{"compound": "BaAc2ZnTe5", "space_group": "I4/mcm", "system": "temperature: 300", "method": "ML-r2SCAN meta-GGA", "mean lattice thermal conductivity with one isotope of each element at 300 K by the Boltzmann equation in r2SCAN [W/(m K)]": 0.53}